Estimated by a model fitted to DFT

- Hf0.5Zr0.5O2 in hafnia's polar orthorhombic form, with Hf and Zr in alternate (001) planes, C_O substitutional defect next to Si at a site normally held by Zr: surrogate HSE06 energy released by the reaction C_O(+1) + Si_Zr(0) → C_O–Si_Zr(+1) 2.35 eV